{"formula": "La2Ga4SnSi3", "sg": "P-4m2", "xc": "ML-DFT (r2SCAN)", "heat of formation [eV atom⁻¹]": -0.39}